ML-r2SCAN+rVV10 predicts that the (010) surface plane of YICl2 in Cmcm, no. 63 has a VBM depth below vacuum of 6.8 eV.
ML-HSE06 predicts that C7H4Cu2N6 in P212121, no. 19 has an ε_inf of 3.3.
ML-r2SCAN+rVV10 with HSE06 band edges gives a Ba_Mg center in MgBaTe2 in R3m, no. 160 (in the growth regime where the defect forms most readily) (remark: further charges may be stable) a defect formation energy with EF halfway between the VBM and CBM of 1.0 eV.
ML-r2SCAN+rVV10 predicts that the NiAl(110)–spinel-structured ZnGa2O4(001) interface (remark: this method failed a lab check) has a work of interfacial separation per unit area of 1.3 J/m2.
ML-r2SCAN gives Ga2Ti8Mg3Te2S12 in P-4, no. 81 a predicted energy gap of 0.0 eV.
ML-r2SCAN+rVV10 gives Fm-3m RbBr(100) on P-3m1 ZrS2(0001) (remark: this method failed a lab check) an interface separation energy of 0.2 J/m2.
ML-HSE06 predicts that the (116) surface plane of Ag2CaSiSe4 in I-4m2, no. 119 (from the bulk band edges) has a VBM depth below vacuum of 5.0 eV.
ML-RPBE predicts that the (101) surface of LaIrPdP2 in P4/nmm has a hydrogen adsorption energy calculated with the RPBE functional of -0.3 eV.